Wherever a method is named below, the value is a machine-learned estimate of what it would give, not a calculation or measurement. Some random noise has been added.

We consider a pair of adjacent defects in Hf0.5Zr0.5O2 in hafnia's polar orthorhombic form, with Hf and Zr in alternate (001) planes comprising the La-on-Zr substitution and one Fe atom in place of a host Hf atom, for which the ML-estimated HSE06 binding energy (separated minus paired, all defects neutral) is about 0.7 eV.
For the pair binding strength (energy by which the neutral pair lies below its separate neutral constituents) for SiGe (F-43m) with substitutional Br on the Si site sitting right next to one Ga atom in place of a host Si atom, the ML-estimated HSE06 value is 1.6 eV.
In the case of N on the Si sublattice as a nearest neighbour of As at a site normally held by Ge in SiGe, ordered as zinc blende (the real alloy is random), the pair dissociation energy (energy needed to split the neutral pair into isolated neutral defects) from ML-estimated HSE06 is 1.3 eV.
ML-estimated r2SCAN predicts the segregation energy (energy change on moving the dopant from inside the semiconductor to its most stable interface site) for one Al atom in an interstitial position located at the Si(001)/PtSn2 boundary (remark: an idealized interface) to be -3.35 eV.
For the complex binding energy (sum of the two neutral formation energies minus that of the neutral pair) of a defect pair in Si3N4 with an interstitial Zr atom next to the Zr interstitial, ML-estimated HSE06 yields about 0.81 eV.
Q: What is the ML-estimated r2SCAN relaxed work of separation (impurity left on the energetically preferred surface) for Pd(001) in contact with MoO2(100) (tugarinovite structure) across an interface containing N at a coverage of 2/3 ML (remark: not checked against measurements)? A: about 0.0 J/m².
We report the ML-estimated r2SCAN energy of segregation (dopant at the optimal interface site minus dopant in the semiconductor) for NbC on Si(001) with substitutional Zn at the interface (remark: an idealized interface) as about -1.53 eV.
When one S atom in place of a host O atom in the first coordination shell of the Sb_O substitutional defect in GeO2 (P3121) is treated with ML-estimated HSE06, the pair stabilization energy (energy saved by combining two neutral defects into a neutral complex) is -0.72 eV.
The entry for a defect pair in germanium with the Al_i defect next to Si substituting for Ge records the ML-estimated HSE06 binding energy (cost of moving the two defects far apart, all species neutral) as about 0.60 eV.
The value we adopt for the ML-estimated r2SCAN best-site segregation energy of an interstitial Ta atom placed at the ErAu-on-Si(111) interface (remark: an idealized interface) is -1.73 eV.
